| Formula | Method | Remark | Interfacial work of separation [J/m2] |
|---|---|---|---|
| hexagonal LaCu2 (0001) on TiSi2 (010) (Fddd), fit 2 | ML-r2SCAN+rVV10 | this method failed a lab check | 2.9 |
| P63/mmc BaNiO3(10-10) on I4/mmm Ba2ZnN2(110) | ML-r2SCAN+rVV10 | this method failed a lab check | 0.9 |
| hexagonal AlN (11-20) on orthorhombic Bi2S3 (100) | ML-r2SCAN+rVV10 | this method failed a lab check | 0.7 |
| cubic BaF2 (110) on orthorhombic Ag2GeS3 (110) | ML-r2SCAN+rVV10 | this method failed a lab check | 0.5 |